Estimated by a model fitted to DFT

| compound | functional | W$_{sep}$ [J/m2] |
|---|---|---|
| YAg(111) [Pm$\bar{3}$m] covered by ZrMo$_2$(111) [Fd$\bar{3}$m] | ML-r2SCAN+rVV10 | 3.9 |
| PdCu$_3$(111) [Pm$\bar{3}$m] covered by CuS(0001) [P6$_3$/mmc] | ML-r2SCAN+rVV10 | 1.95 |